* Sr$_{3}$SnS$_{4}$ (R3m), Al incorporated on the Sn sublattice (Al$_\text{Sn}$), defect formation energy minimized over growth conditions: ML-r²SCAN with HSE06 band edges (remark: further charges may be stable) formation energy for E$_{F}$ in the middle of the band gap 1.24 eV
* TaC(100) on top of YMg(111): ML-r²SCAN+rVV10 (remark: this method failed a lab check) work of separation 2.46 J/m^2
* melt-quenched amorphous 75SiO$_{2}$·18MgO·7GeO$_{2}$: ML-r²SCAN+rVV10 (remark: a learned potential made the glass) Young's modulus E 70 GPa
* Tm2Ru (I4/mcm): ML-r2SCAN meta-GGA (remark: 4f levels left out) predicted VBM–CBM gap 0.00 eV
* CuZn(110) on an YPO$_{4}$(100) substrate: ML-r²SCAN+rVV10 with HSE06 band edges n-SBH 3.56 eV
* melt-quenched amorphous 93.6MgO·6.4Sc$_{2}$O$_{3}$: an ML model of a learned potential density 3.09 g/cm³
* Zr2Fe5Ni5GeAs (P4/nmm), (001) surface: ML-r2SCAN meta-GGA electron work function 4.68 eV
* La$_{4}$As$_{3}$P (Cmmm): ML-r2SCAN meta-GGA modulus of rigidity (G) 45.0 GPa
* BNiCuIn (F-43m): ML-r2SCAN meta-GGA predicted VBM–CBM gap 0.00 eV
* Ti$_{2}$MnCuN (P4/mmm): ML-r2SCAN meta-GGA predicted VBM–CBM gap 0.00 eV
* GdAs$_{2}$O$_{4}$Br (P4/mmm): ML-r²SCAN and HSE06 static dielectric constant κ 24.4
* HfNi2Ga (Fm-3m): ML-GGA-PBEsol predicted VBM–CBM gap 0.00 eV